# Estimates from a network trained on simulations for materials that may not exist

- Hg2Mg2OF6 [Fd-3m, No. 227]: ML-r2SCAN+U shifted to the HSE06 gap direct absorption onset at α = 10 μm⁻¹ 4.81 eV
- Sr5Cr2N7 [P-1, No. 2]: ML-r2SCAN shifted to the HSE06 gap direct absorption onset at α = 10 μm⁻¹ 2.69 eV
- Ba3VCo6F21 [P-1, No. 2]: ML-r2SCAN+U shifted to the HSE06 gap direct absorption onset at α = 10 μm⁻¹ 5.84 eV
- CaY2Ti3O10 [Cmcm, No. 63]: ML-r2SCAN shifted to the HSE06 gap direct absorption onset at α = 10 μm⁻¹ 4.90 eV
- Mo3I8 [P2_1/c, No. 14]: ML-r2SCAN shifted to the HSE06 gap + spin-orbit coupling direct absorption onset at α = 10 μm⁻¹ 2.32 eV
- KScTlSi2Te6 [C2/m, No. 12]: ML-r2SCAN+rVV10 shifted to the HSE06 gap direct absorption onset at α = 10 μm⁻¹ 2.21 eV
- K2Ca3PuS6 [C2/m, No. 12]: ML-r2SCAN shifted to the HSE06 gap direct absorption onset at α = 10 μm⁻¹ 2.87 eV
- KHIrO3 [Cmce, No. 64]: ML-r2SCAN shifted to the HSE06 gap direct absorption onset at α = 10 μm⁻¹ 1.82 eV
- BaGe3Se4 [Pm, No. 6]: ML-r2SCAN+rVV10 shifted to the HSE06 gap direct absorption onset at α = 10 μm⁻¹ 1.82 eV
- AsCuP2Se6 [R-3, No. 148]: ML-r2SCAN shifted to the HSE06 gap + spin-orbit coupling direct absorption onset at α = 10 μm⁻¹ 1.95 eV
- MgZnFe8Mo4O17 [F-43m, No. 216]: ML-r2SCAN+U shifted to the HSE06 gap direct absorption onset at α = 10 μm⁻¹ 2.20 eV
- Na2PdI6 [P-31m]: ML-r2SCAN shifted to the HSE06 gap + spin-orbit coupling direct absorption onset at α = 10 μm⁻¹ 1.36 eV
- CeMnBr6 [P-31m, No. 162]: ML-r2SCAN+U shifted to the HSE06 gap direct absorption onset at α = 10 μm⁻¹ 2.28 eV
- CaAg2HfF8 [C2, No. 5]: ML-r2SCAN shifted to the HSE06 gap direct absorption onset at α = 10 μm⁻¹ 7.26 eV
- MgMnO3 [P-1]: ML-r2SCAN+U shifted to the HSE06 gap direct absorption onset at α = 10 μm⁻¹ 3.95 eV
- AlOSCl3 [P2_1, No. 4]: ML-r2SCAN+rVV10 shifted to the HSE06 gap direct absorption onset at α = 10 μm⁻¹ 4.73 eV